Estimates, from a fitted model

# ML-estimated longitudinal sound velocity v_L [m/s]; ML-estimated linear expansion coefficient [10⁻⁶ K⁻¹]
As4BeIn4S2Zn: 4477, 7.3
NSiV2: 8039, 10
ZrNi0.94Rh0.06Sb (F-43m): 5095, 11
F2: 2489, 44
HfNiSb: 4429, 11
Ti0.9Nb0.1B2: 11129, 7.1
Ca3O9Tb2Tl2: 5140, 11
Ba0.42Pt4Sb8.81Si3.19 (Im-3): 3895, 10
H2AlB0.66N0.34: 7299, 14
PW2: 5236, 7.2
Mg2Si0.632Ge0.158Sn0.2Sb0.01: 6592, 14
CrGe2: 5469, 18
Mn1.071Ag0.019Li0.001Zn0.009Te: 3571, 11
Ni4Sb10.38Sn1.62 (Im-3): 4219, 13
AuGdSb: 3511, 14
FeTe0.5S0.5: 3695, 16
ClO4PrW (Pc): 4264, 11
Br7Cs2KTi: 2352, 34
Ti3.39Ge0.61: 6201, 10
As2Ca3 (P-3m1): 4825, 17
LuNi0.9Co0.1Sb: 4463, 11
Bi2CoYb6: 2697, 20
Al5Ho3O12: 7478, 7.2
Sr4Ta3 (R3c): 2798, 16